Calculated results with some random noise added

| formula | space group | case | theory | remark | result |
|---|---|---|---|---|---|
| monoclinic HfO2 | P21/c | Si replacing a Hf atom beside a Lu atom occupying a Hf site | approximate HSE06 | - | binding energy of the pair in charge state 0 0.93 eV |
| 2H-WSe2 | P63/mmc | Cl_Se-V_Se complex | approximate HSE06 | - | complex binding energy for total charge +1 -0.05 eV |
| monoclinic ZrO2 | P21/c | Sr-on-Zr substitution and the Ga-on-Zr substitution on neighbouring sites | approximate HSE06 | - | binding energy (positive if they attract) (Fermi level at mid-gap) -0.11 eV |
| fluorite CaF2 | - | V_Ca defect adjacent to La on the Ca sublattice | approximate HSE06 | the host may rearrange around v_Ca(0) | binding energy of the neutral pair 7.55 eV |
| cubic BAs | F-43m | C_As-V_As complex | approximate HSE06 | C_As–v_As(0) can rearrange into a lower defect; v_As(+1) can rearrange into a lower defect | binding energy (positive if they attract) (Fermi level at the valence band's top) 0.93 eV |
| hexagonal La2O3 | - | substitutional Y on the La site directly beside the Zr_La substitutional defect | approximate HSE06 | - | binding energy (Fermi level at the host's own trapped hole's level) 0.09 eV |
| C | Fd-3m | aluminum in place of one carbon atom paired with aluminum at a carbon site | approximate HSE06 | - | binding energy (positive if they attract) (Al_C(0) + Al_C(+1) → Al_C–Al_C(+1)) 2.88 eV |
| rhombohedral LaAlO3 | R-3c | first-neighbour pair formed by Si substituting for Al and Mg occupying one Al site | approximate HSE06 | - | binding energy of the +2 complex -0.45 eV |
| silicon | - | nearest-neighbour configuration of Se on the Si sublattice and the V_Si defect | approximate HSE06 | - | stabilization energy of the pair in Se_Si(0) + v_Si(-1) → Se_Si–v_Si(-1) 2.01 eV |
| 4H-SiC | - | one Mg atom in place of a host Si atom next to the B-on-C substitution | approximate HSE06 | B_C–Mg_Si(+3) can rearrange into a lower defect; B_C–Mg_Si can rearrange into a lower defect | binding energy (positive if they attract) (Fermi level at the valence band's top) 3.18 eV |
| InGaZnO4 | P2/m | Al at a site normally held by Zn paired with a vacancy left by a missing O atom at nearest-neighbour distance, an ordered alloy | approximate HSE06 | - | pair binding energy for a Fermi level at the valence band's top -1.26 eV |
| alpha-Al2O3 | R-3c | interstitial O atom adjacent to one O atom in an interstitial position | approximate HSE06 | the host may rearrange around O_i(+2) | pair binding energy for a Fermi level at the valence band's top 0.59 eV |